Q: What does ML-r2SCAN give for Ca₂Pa₂Se₇ (calcium protactinium selenide) in P2₁ (temperature: 300)?
A: The average LTC at 300 K excluding isotope scattering, from r2SCAN Boltzmann transport calculations is 0.9 W/m·K.

Q: What does ML-r2SCAN give for Sm₄Gd₄SnGeSe₁₆ in C2/m?
A: The average LTC at 300 K excluding isotope scattering, from r2SCAN Boltzmann transport calculations is 1.0 W/m·K.

Task: estimate the ML-r2SCAN result for Sm(OH)2Br in Pnma (at 300 K).
Answer: lattice thermal conductivity without isotope scattering 3 W/m·K

Task: estimate the ML-r2SCAN result for TlCu2SbO4 in P3121 (temperature: 300).
Answer: average LTC at 300 K excluding isotope scattering, from r2SCAN Boltzmann transport calculations 0.8 W/m·K

Q: What does ML-r2SCAN+rVV10 give for RbErS₂ (rubidium erbium sulfide) in R3̄m (at 300 K)?
A: The lattice thermal conductivity without isotope scattering is 5 W/m·K.

Task: estimate the ML-r2SCAN+rVV10 result for Cd₂Al₆Sn₂AsP₉ in C2 (temperature: 300).
Answer: average LTC at 300 K excluding isotope scattering, from r2SCAN Boltzmann transport calculations 17 W/m·K

Task: estimate the ML-r2SCAN+rVV10 result for Rb₄SBr₂ in I4₁/amd (at 300 K).
Answer: lattice thermal conductivity without isotope scattering 0.7 W/m·K

Q: What does ML-r2SCAN+rVV10 give for Zn₂GeTe₄ in I4̄2m?
A: The average LTC at 300 K excluding isotope scattering, from r2SCAN Boltzmann transport calculations is 5 W/m·K.

Q: What does ML-r2SCAN+rVV10 give for Rb₂Ag₂ZrSe₃S in P4̄ (at 300 K)?
A: The lattice thermal conductivity without isotope scattering is 0.5 W/m·K.

Task: estimate the ML-r2SCAN result for SiPN in Pnma.
Answer: average LTC at 300 K excluding isotope scattering, from r2SCAN Boltzmann transport calculations 76 W/m·K

Task: estimate the ML-r2SCAN+rVV10 result for CsInSn₂As₂ (cesium indium tin arsenide) in C222₁ (temperature: 300).
Answer: average LTC at 300 K excluding isotope scattering, from r2SCAN Boltzmann transport calculations 1.1 W/m·K

Q: What does ML-r2SCAN give for ScAgO₃ (scandium silver oxide) in Pbcm (at 300 K)?
A: The lattice thermal conductivity without isotope scattering is 8 W/m·K.